# Predictions of a model fitted to DFT (not first-principles results)

| crystal | theory | remark | static k value |
|---|---|---|---|
| non-crystalline ZrO2-SiO2-MgO (40 mol% SiO2 and 8 mol% MgO, balance ZrO2) | ML-r2SCAN | a learned potential made the glass | 12.6 |
| non-crystalline Si0.49B0.2N0.16H0.15 (mass density 2.011 g cm⁻³) | ML-r2SCAN | a learned potential made the glass | 12.6 |
| non-crystalline Bi2O3-PbO (49.6 mol% PbO, balance Bi2O3) | ML-r2SCAN | a learned potential made the glass | 22.1 |
| non-crystalline Se25Te44Ti31 | ML-r2SCAN | a learned potential made the glass | 25.3 |
| amorphous Al65Zr35 oxide | ML-r2SCAN | a learned potential made the glass | 13.8 |
| non-crystalline Si0.91Ge0.05P0.04O2.02 | ML-r2SCAN | a learned potential made the glass | 3.87 |
| amorphous In64W19Zn17 oxide | ML-r2SCAN | a learned potential made the glass | 16.8 |
| non-crystalline As4Mg19Se60Te17 | ML-r2SCAN | a learned potential made the glass | 15.1 |
| non-crystalline Si0.55Zr0.45OxNy (N/(N+O) = 0.65) | ML-r2SCAN | a learned potential made the glass | 16.4 |
| non-crystalline Si0.77H0.23 (mass density 2.269 g cm⁻³) | ML-r2SCAN | a learned potential made the glass | 14.7 |
| amorphous Al50Si37Mg13 oxide | ML-r2SCAN | a learned potential made the glass | 6.71 |
| non-crystalline Hf0.77Al0.15Ba0.08OxNy (N/(N+O) = 0.5) | ML-r2SCAN | a learned potential made the glass | 20.9 |
| non-crystalline As31S69 | ML-r2SCAN | a learned potential made the glass | 7.6 |
| amorphous Zn37Al33In17Si13 oxide | ML-r2SCAN | a learned potential made the glass | 10.4 |
| non-crystalline B2O3/Al2O3-doped SiO2 (9.7 mol% B2O3 and 4.6 mol% Al2O3) | ML-r2SCAN | a learned potential made the glass | 3.84 |
| non-crystalline P0.54In0.46OxNy (N/(N+O) = 0.22) | ML-r2SCAN | a learned potential made the glass | 10.9 |
| non-crystalline O8Ta92 (mass density 2.261 g cm⁻³) | ML-r2SCAN | a learned potential made the glass | 17.6 |
| non-crystalline Ge38Se54Si8 | ML-r2SCAN | a learned potential made the glass | 15.8 |
| non-crystalline SiO2-B2O3-GeO2-TiO2 (19 mol% B2O3, 17.9 mol% GeO2 and 16.7 mol% TiO2, balance SiO2) | ML-r2SCAN | a learned potential made the glass | 4.88 |
| amorphous Zn37Si18Se45 | ML-r2SCAN | a learned potential made the glass | 11.3 |
| amorphous Ge26As74 | ML-r2SCAN | a learned potential made the glass | 16.8 |
| non-crystalline Ge33Hf23Se44 | ML-r2SCAN | a learned potential made the glass | 20.5 |
| amorphous Ta80Nb12Ga8 oxide | ML-r2SCAN | a learned potential made the glass | 18.4 |
| amorphous Ti68La32 oxynitride with 41% N | ML-r2SCAN | a learned potential made the glass | 30.4 |